pretty sure the ML-estimated highest Γ-point phonon frequency of AuSbTm is 23 meV
pretty sure the ML-estimated static dielectric constant of Li<sub>2</sub>Te<sub>0.01</sub>S<sub>0.99</sub> is 7.1
pretty sure the ML-estimated nanoindentation hardness of EuDyCuS<sub>3</sub> is 1.6 gigapascals
pretty sure the ML-estimated band gap of K<sub>2</sub>Ga<sub>2</sub>S<sub>5</sub> is 2.88 electron-volts